CaLaFe4Ge4 [P4/mmm] / ML-r2SCAN meta-GGA / universal anisotropy factor AU: 0.28
L12 ThRh3(100)/tetragonal Sr2Nb5O9(001) stack / ML-r²SCAN+rVV10 / contact potential difference Φ(ThRh3) − Φ(Sr2Nb5O9): 1.9 eV
TiTeMn2 [Fm-3m, #225] / ML-r2SCAN meta-GGA / stiffness coefficient c12: 61 GPa
Ca3AgGa2 [Cmmm, #65] / ML-r2SCAN meta-GGA / resistivity–mean free path product (ρλ): 13 ×10⁻¹⁶ Ω m²
TmLuCl6 [C2], at 300 K / ML-r²SCAN+rVV10 / median phonon lifetime (heat-carrying modes): 11 ps
Mn2ZrS6 [P-3m1], (0001) surface / ML-r²SCAN+rVV10 / predicted band gap at the surface: 0.3 eV
Er3Cu4Sn4 [Immm, #71] / ML-r2SCAN meta-GGA / unscreened Drude plasma energy: 3.3 eV
CaCrAs2O7 [P-1] / ML-r²SCAN+U / pressure coefficient of the band gap dE_g/dP: -22 meV/GPa
NbAl5Fe4 [R-3m, #166] / ML-r2SCAN meta-GGA / cell volume per atom: 14 Å³ per atom
Sr2MgNi9 [P4/mmm] / ML-r2SCAN meta-GGA / reflectance at 650 nm: 60 %
RaMn2Pt [Cmcm] / ML-r²SCAN+rVV10 / modulus of elasticity in tension: 59 GPa
Zr2Sr2In [P4/mbm, #127] / ML-r2SCAN meta-GGA / negative ratio of transverse to axial strain: 0.25
Nd4IrPd [F-43m] / ML-r2SCAN meta-GGA / real permittivity ε′ at 633 nm: -2
Zr6C5O [C2/m, #12] / ML-r2SCAN meta-GGA / longitudinal sound velocity: 8.3 km s⁻¹
BaRuAl2Ge [P4/mmm, #123] / ML-r2SCAN meta-GGA / reflectance at 633 nm: 43 %
SrScCrO4 [Pnma] / ML-r2SCAN meta-GGA / predicted SOC-corrected band gap: 2.4 eV
Mg2Mn2ZnAg2Pd [C2, #5] / ML-r2SCAN meta-GGA / opaque-surface solar absorptance α_sol: 31 %
HfTaSn2Sb2 [P4mm, #99] / ML-r2SCAN meta-GGA / luminous transmittance of a 10 nm thick film: 18 %
CoAu [P4/mmm, #123] / ML-r2SCAN meta-GGA / transverse sound velocity: 1.9 km s⁻¹
Sr3Ir2Zn4 [C2/m] / ML-r2SCAN meta-GGA / ρλ product along the best axis: 17 ×10⁻¹⁶ Ω m²
CaIrCuSi2 [I-4m2, #119] / ML-r2SCAN meta-GGA / real permittivity ε′ at 633 nm: -8
ZrCo2Ir [Pmmn, #59] / ML-r2SCAN meta-GGA / imaginary dielectric function ε2 (interband only) at 1 eV: 38
Zr6Mo5Ge [Immm, #71] / ML-r2SCAN meta-GGA / reflectance at 550 nm: 54 %
Ba2Ni4SnSb3 [P-4m2] / ML-r2SCAN meta-GGA / B/G ratio: 2.1